Estimates for ideal, clean interfaces

When Ge(100) (Fd-3m) on an InS(100) (Pnnm) substrate is calculated with estimated r2SCAN+rVV10, the interfacial work of separation is 0.78 J m-2.
We ran estimated r2SCAN+rVV10 on PrScO3(101) (Pnma) on a Cu3VSe4(100) (P-43m) substrate and found that its interfacial work of separation is 1.19 J m-2.